Neural-network predictions for materials that may not exist

crystal, space group, functional, F_vib(600 K) [meV per atom]
KCuTiSe₃, P2₁/m, ML-r2SCAN+rVV10, -179
Sr₈Hf₇TiN₁₆, P6₃/mmc, ML-r2SCAN meta-GGA, -78
Al₃O₄, Cmmm, ML-r2SCAN+U, 10
RuP₂, P2₁/c, ML-r2SCAN meta-GGA, -52
Cu₃Al₄SbSe₆, R3, ML-r2SCAN meta-GGA, -157
Ca6SnAs2Se6S4, C2/m, ML-r2SCAN+rVV10, -168
Ba₇Al(GaO₃)₆, R3̄, ML-r2SCAN meta-GGA, -90
Li₂NiRhF₈, P2/m, ML-r2SCAN+U, -69